# Learned estimates of DFT results for known or invented materials

ML-DFT (r2SCAN) predicts that a dilute Hf solute in Al (Fm-3m) has a solution energy relative to the elemental solute of -1.09 eV.